Q: What does ML-r2SCAN with HSE06 band edges give for a F substitutional on O in Y2O3 (yttrium sesquioxide) [Pnma, orthorhombic] (in the growth that favours it most) (remark: further charges may be stable)?
A: The defect formation energy E^f for a mid-gap Fermi level is -1.9 eV.

Task: estimate the ML-r2SCAN with HSE06 band edges result for N on O's site in P2O5 [Fdd2] (in the growth that favours it most) (remark: further charges may be stable).
Answer: defect formation energy E^f for a mid-gap Fermi level 1.1 eV

Task: estimate the ML-r2SCAN with HSE06 band edges result for a La vacancy defect in In2 La4 O9 [P21/c, monoclinic] (in the growth that favours it most) (remark: further charges may be stable).
Answer: defect formation energy E^f for a mid-gap Fermi level 2.5 eV

Q: What does ML-r2SCAN with HSE06 band edges give for Mg on Al's site in Mg3Al2Ti3O12 [Ia-3d] (in the growth that favours it most) (remark: further charges may be stable)?
A: The defect formation energy E^f for a mid-gap Fermi level is 0.4 eV.

Task: estimate the ML-r2SCAN+rVV10 with HSE06 band edges result for a Ti vacancy defect in K1 Mn1 Se3 Ti1 [P-1, triclinic] (in the growth that favours it most) (remark: further charges may be stable).
Answer: defect formation energy E^f for a mid-gap Fermi level 0.8 eV

Q: What does ML-r2SCAN with HSE06 band edges give for Sb on Cd's site in CdSbS2Cl [Pnma] (in the growth that favours it most) (remark: further charges may be stable)?
A: The defect formation energy E^f for a mid-gap Fermi level is 0.0 eV.

Q: What does ML-r2SCAN+rVV10 with HSE06 band edges give for a Ge substitutional on S in NbS3 (niobium trisulphide) [P-1, triclinic] (in the growth that favours it most) (remark: further charges may be stable)?
A: The defect formation energy E^f for a mid-gap Fermi level is 1.2 eV.

Q: What does ML-r2SCAN with HSE06 band edges give for a Se substitutional on S in SrAl2S4 (strontium thioaluminate) [Fddd, orthorhombic] (in the growth that favours it most) (remark: further charges may be stable)?
A: The defect formation energy E^f for a mid-gap Fermi level is 0.2 eV.

Q: What does ML-r2SCAN with HSE06 band edges give for a Cd substitutional on Ag in Ag1 In1 S4 Zn2 [I-42m, tetragonal] (in the growth that favours it most) (remark: further charges may be stable)?
A: The defect formation energy E^f for a mid-gap Fermi level is 0.1 eV.

Q: What does ML-r2SCAN with HSE06 band edges give for interstitial O in N1 O7 Ti1 V1 [P21/c, monoclinic] (in the growth that favours it most) (remark: further charges may be stable)?
A: The defect formation energy E^f for a mid-gap Fermi level is 2.1 eV.

Task: estimate the ML model of the study of a defect (r2SCAN, against HSE06's band edges) result for a H interstitial defect in ordered CuHg0.5Zn1.5AlTe4 [C2, monoclinic] (remark: further charges may be stable).
Answer: defect formation energy (DFE) with EF at the center of the band gap, under defect-favoring growth conditions 1.7 eV

Task: estimate the ML-r2SCAN with HSE06 band edges result for Li on Mg's site in Mg2Ge3O8 [C2/m] (in the growth that favours it most) (remark: further charges may be stable).
Answer: defect formation energy E^f for a mid-gap Fermi level 0.6 eV

Q: What does ML-r2SCAN+rVV10 with HSE06 band edges give for a Sr antisite on the Bi site in Bi2 Se5 Sr2 [P-3m1, trigonal] (in the growth that favours it most) (remark: further charges may be stable)?
A: The defect formation energy E^f for a mid-gap Fermi level is 0.3 eV.

Q: What does ML-r2SCAN with HSE06 band edges give for an In substitutional on Al in Al1 Ca3 P3 [Pnma, orthorhombic] (in the growth that favours it most) (remark: further charges may be stable)?
A: The defect formation energy E^f for a mid-gap Fermi level is 0.1 eV.

Q: What does ML-r2SCAN with HSE06 band edges give for a Se substitutional on Si in Al1 Mn1 Si1 [I4mm, tetragonal] (in the growth that favours it most) (remark: further charges may be stable)?
A: The defect formation energy E^f for a mid-gap Fermi level is 3.1 eV.

Q: What does an ML model of the study of a defect (r2SCAN, against HSE06's band edges) give for a C substitutional on N in MoN2 (molybdenum dinitride) [P-6m2, hexagonal] (remark: further charges may be stable)?
A: The defect formation energy (DFE) with EF at the center of the band gap, under defect-favoring growth conditions is 0.7 eV.

Task: estimate the ML-r2SCAN with HSE06 band edges result for a Ge vacancy defect in ordered CdSn0.5Ge0.5P2 [I-4, tetragonal] (in the growth that favours it most) (remark: further charges may be stable).
Answer: defect formation energy E^f for a mid-gap Fermi level 1.5 eV

Q: What does ML-r2SCAN with HSE06 band edges give for Te on Sb's site in Sb2Te2O5(TeO3)2 [P21/c] (in the growth that favours it most) (remark: further charges may be stable)?
A: The defect formation energy E^f for a mid-gap Fermi level is 0.4 eV.

Q: What does ML-r2SCAN+rVV10 with HSE06 band edges give for a Mn substitutional on Hf in ordered Hf0.75Zr0.25S2 [R-3m, rhombohedral] (in the growth that favours it most) (remark: further charges may be stable)?
A: The defect formation energy E^f for a mid-gap Fermi level is 0.8 eV.

Task: estimate the ML-r2SCAN with HSE06 band edges result for a Sn substitutional on Bi in AgBiSe2 (silver bismuth diselenide) [R-3m, rhombohedral] (in the growth that favours it most) (remark: further charges may be stable).
Answer: defect formation energy E^f for a mid-gap Fermi level 0.3 eV

Task: estimate the ML-r2SCAN with HSE06 band edges result for a Sc substitutional on Dy in hexagonal dysprosium sesquioxide (in the growth that favours it most) (remark: further charges may be stable).
Answer: defect formation energy E^f for a mid-gap Fermi level 0.6 eV

Q: What does ML-r2SCAN+rVV10 with HSE06 band edges give for a Ga interstitial defect in Bi2 Se1 Te2 [R-3m, rhombohedral] (in the growth that favours it most) (remark: further charges may be stable)?
A: The defect formation energy E^f for a mid-gap Fermi level is 0.8 eV.

Q: What does ML-r2SCAN with HSE06 band edges give for Pt vacancy in Li7TlPt4Se7O [Cmc21] (in the growth that favours it most) (remark: further charges may be stable)?
A: The defect formation energy E^f for a mid-gap Fermi level is 1.0 eV.

Q: What does ML-r2SCAN with HSE06 band edges give for a H interstitial defect in Ga1 Mg2 N4 P1 [Pmn21, orthorhombic] (in the growth that favours it most) (remark: further charges may be stable)?
A: The defect formation energy E^f for a mid-gap Fermi level is 1.5 eV.